Q: What does ML-r²SCAN give for C₂STeY₄ (P6̄m2)?
A: The plasma frequency ωp is 1.53 eV.

Q: What does ML-r²SCAN give for the (001) facet of InIrSr (P4/nmm)?
A: The specific surface energy is 0.33 J m⁻².